Fm-3m TaC(100) on Pnma SrIn2O4(001) by ML-r2SCAN+rVV10 with HSE06 band edges (remark: this method failed a lab check) => Schottky barrier height for electrons 0.05 eV
hexagonal AlN(10-10) covered by rock-salt ErAs(100) by ML-r2SCAN+rVV10 with HSE06 band edges (remark: this method failed a lab check; 4f levels left out) => Schottky barrier height for electrons 2.83 eV
Pnnm NiSb2(010) on R3m BaTiO3(11-20) by ML-r2SCAN+rVV10 with HSE06 band edges (remark: this method failed a lab check) => Schottky barrier height for electrons 0.48 eV
rhombohedral Al2O3(0001) covered by tetragonal TiAl3(001), coincidence cell 4 by ML-r2SCAN+rVV10 with HSE06 band edges (remark: this method failed a lab check) => Schottky barrier height for electrons 3.82 eV
phase III KNO3(11-20) covered by tetragonal FeNi(101) by ML-r2SCAN+rVV10 with HSE06 band edges (remark: this method failed a lab check) => Schottky barrier height for electrons 0.98 eV
α-BaCu2S2(101) covered by cubic TaIr3(100) by ML-r2SCAN+rVV10 with HSE06 band edges (remark: this method failed a lab check) => Schottky barrier height for electrons 1.03 eV
zinc-blende BeTe(110) covered by fcc Co(111) by ML-r2SCAN+rVV10 with HSE06 band edges (remark: this method failed a lab check) => Schottky barrier height for electrons 1.13 eV
rhombohedral InSe(0001) covered by cubic AuZn(100) by ML-r2SCAN+rVV10 with HSE06 band edges (remark: this method failed a lab check) => Schottky barrier height for electrons -0.15 eV
cubic Li2Te(111) covered by hexagonal Co(0001) by ML-r2SCAN+rVV10 with HSE06 band edges (remark: this method failed a lab check) => Schottky barrier height for electrons 0.88 eV
rhombohedral Bi2Se3(0001) covered by tetragonal Y2BiO2(103) by ML-r2SCAN+rVV10 with HSE06 band edges (remark: this method failed a lab check) => Schottky barrier height for electrons -0.88 eV
Fm-3m LaMg3(100) on P41212 MgAs4(100) by ML-r2SCAN+rVV10 with HSE06 band edges (remark: this method failed a lab check) => Schottky barrier height for electrons 0.60 eV
tetragonal CdGeAs2(110) covered by tetragonal Zr5Te4(110) by ML-r2SCAN+rVV10 with HSE06 band edges (remark: this method failed a lab check) => Schottky barrier height for electrons 0.06 eV
orthorhombic La3TaO7(001) covered by fcc Au(111) by ML-r2SCAN+rVV10 with HSE06 band edges (remark: this method failed a lab check) => Schottky barrier height for electrons 2.81 eV
cubic KMgF3(110) covered by B20 PdGa(100), coincidence cell 2 by ML-r2SCAN+rVV10 with HSE06 band edges (remark: this method failed a lab check) => Schottky barrier height for electrons 3.18 eV
cubic Ag2O(100) covered by NaCl-type ThGe(100) by ML-r2SCAN+rVV10 with HSE06 band edges (remark: this method failed a lab check) => Schottky barrier height for electrons -0.08 eV
P4/mbm YB4(110) on Pnma GdAlO3(001) by ML-r2SCAN+rVV10 with HSE06 band edges (remark: this method failed a lab check; 4f levels left out) => Schottky barrier height for electrons 2.96 eV